Estimates, from a fitted model

# ML-estimated Debye temperature [kelvin]; ML-estimated melting point [kelvins]; ML-estimated shear modulus [GPa]; ML-estimated thermal conductivity κ [W/(m K)]
C$_{0.96}$N$_{0.04}$O$_2$ | 241 309 6.1 5.2
CdCl | 160 684 9.8 1.27
Y$_3$B$_5$O$_{12}$ | 765 1792 104 10.5
SnRh$_2$Y | 298 1864 55 30.0
CuIn$_2$Te$_{3.95}$S$_{0.05}$ | 174 975 16.4 1.70
Cu0.8Ru0.2 | 328 1230 57 26.4
Ba$_{0.9}$GdCd$_{0.1}$CuTe$_3$ (Cmcm) | 181 1422 20.5 0.91
Ga$_{12}$SiEr$_2$ | 275 819 34.9 19.0
PtBa$_3$ | 100.0 993 5.8 2.89
Nb$_{0.95}$Mo$_{0.05}$B$_2$ | 849 3246 221 80
RuSi$_2$ | 600 1839 114 16.8
La$_4$Rb$_2$O$_7$ | 299 1937 33.5 1.50
Al$_2$KSe$_3$ | 196 1077 11.7 1.89
YMgSb | 303 1752 39.4 13.5
Pb$_6$V$_6$La | 271 1390 56 2.06
V$_{0.7}$Ta$_{0.3}$ | 296 2180 45.9 13.5